crystal  symmetry  system  theory  remark  charge-state transition level (1+/0) referenced to the VBM [eV]
BaMgO2  Cmcm  Al_Mg  ML-HSE06  further charges may be stable  4.69
ordered inverse spinel Mg2TiO4  -  Sm on Mg's site  ML-r²SCAN with HSE06 band edges  further charges may be stable; 4f levels left out  4.25
InLaO3  Pnma  N_O  ML-HSE06  further charges may be stable  1.42
CaGe8Te14Se2  Fdd2  Sb on Ge's site  ML-HSE06  further charges may be stable  0.72